Machine-learning estimates for real and hypothetical materials (not calculations):

Q: What does ML-HSE06 hybrid DFT give for SrB2Mo4O16 (C2/c)?
A: The enthalpy of formation is -2.16 eV per atom.

Task: estimate the ML-r2SCAN meta-GGA result for ordered Sc₀.₅Al₀.₅N (Pna2₁).
Answer: enthalpy of formation -1.74 eV per atom

Q: What does ML-r2SCAN meta-GGA give for Ba₂V₂As₃PdPt₅Au (Fm3̄m)?
A: The enthalpy of formation is -0.66 eV per atom.

Task: estimate the ML-r²SCAN+rVV10 result for Mg₈CeS₆ (P2).
Answer: enthalpy of formation -1.35 eV per atom

Q: What does ML-r²SCANh give for SrLu2O4 (Cmcm)?
A: The enthalpy of formation is -3.64 eV per atom.

Q: What does ML-r2SCAN meta-GGA give for Nb2VPd3SeO2 (P-3m1)?
A: The enthalpy of formation is -1.16 eV per atom.

Task: estimate the ML-r2SCAN meta-GGA result for Ca₂GaSi₂ (C2/m).
Answer: enthalpy of formation -0.51 eV per atom

Q: What does ML-r²SCAN+rVV10 give for Ba2Sr3Ga20Se35 (P4)?
A: The enthalpy of formation is -0.98 eV per atom.

Q: What does ML-r2SCAN meta-GGA give for Li₂AgSn₃Ru₂Au (R3m)?
A: The enthalpy of formation is -0.18 eV per atom.

Task: estimate the ML-r2SCAN meta-GGA result for ordered Zr₂Si₀.₅Ge₀.₅N₄ (Cmcm).
Answer: enthalpy of formation -1.36 eV per atom

Q: What does ML-r2SCAN meta-GGA give for Mn4VCu4Ni6Ir3 (Amm2)?
A: The enthalpy of formation is -0.17 eV per atom.

Q: What does ML-r²SCAN+rVV10 give for RbPSeS2 (Immm)?
A: The enthalpy of formation is -0.75 eV per atom.

Task: estimate the ML-r2SCAN meta-GGA result for Fe₂Co₃Sn (C2/m).
Answer: enthalpy of formation -0.01 eV per atom

Q: What does ML-r2SCAN meta-GGA give for Sc₇Cr₂Cl₁₀ (C2/m)?
A: The enthalpy of formation is -1.74 eV per atom.

Task: estimate the ML-r2SCAN meta-GGA result for RaCdSiS₄ (Ama2).
Answer: enthalpy of formation -1.33 eV per atom

Task: estimate the ML-r2SCAN meta-GGA result for V₄Ru₂Pt₃ (I4/mmm).
Answer: enthalpy of formation -0.43 eV per atom

Task: estimate the ML-r²SCAN+U result for La2Zn2InFeRu2O12 (R3m).
Answer: enthalpy of formation -2.12 eV per atom

Task: estimate the ML-r2SCAN meta-GGA result for LaCoN (P4/nmm).
Answer: enthalpy of formation -0.80 eV per atom

Task: estimate the ML-r²SCAN+rVV10 result for Ba₄ZnTiTa₂O₁₂ (P1̄).
Answer: enthalpy of formation -3.24 eV per atom

Q: What does ML-r²SCAN+rVV10 give for LuMoN₂ (Cmcm)?
A: The enthalpy of formation is -1.32 eV per atom.

Task: estimate the ML-r²SCAN+rVV10 result for CdGaSiP3 (I-4).
Answer: enthalpy of formation -0.34 eV per atom

Task: estimate the ML-r2SCAN meta-GGA result for PtSn₂ (I4/mcm).
Answer: enthalpy of formation -0.31 eV per atom

Task: estimate the ML-r2SCAN meta-GGA result for Ir₄GaGe₃ (Pm).
Answer: enthalpy of formation -0.33 eV per atom

Q: What does ML-r²SCAN+rVV10 give for C₁₁H₁₆Cl₂N₂O₂Zn (P1̄)?
A: The enthalpy of formation is -0.33 eV per atom.

Q: What does ML-r²SCAN+U+rVV10 give for MgMnTlCr2Cl12 (P-1)?
A: The enthalpy of formation is -1.47 eV per atom.

Task: estimate the ML-r2SCAN meta-GGA result for CuIn₂SiGe₅ (C2/m).
Answer: enthalpy of formation 0.06 eV per atom

Q: What does ML-r²SCAN+U+rVV10 give for Ca₂VCl₆ (P6₃mc)?
A: The enthalpy of formation is -2.34 eV per atom.

Q: What does ML-r²SCAN+rVV10 give for Sr₅Ca₂Bi₅ (C2/m)?
A: The enthalpy of formation is -1.02 eV per atom.

Q: What does ML-r²SCAN+rVV10 give for ordered Rb₀.₅K₀.₅InTe₂ (C2/c)?
A: The enthalpy of formation is -0.85 eV per atom.

Task: estimate the ML-r2SCAN meta-GGA result for TlTa(PO₄)₂ (I23).
Answer: enthalpy of formation -2.49 eV per atom

Q: What does ML-r²SCAN+U+rVV10 give for Fe₂HfNiO₆ (P2₁/c)?
A: The enthalpy of formation is -2.20 eV per atom.

Task: estimate the ML-r²SCAN+rVV10 result for CH₃O₃PPb (P6̄2c).
Answer: enthalpy of formation -1.19 eV per atom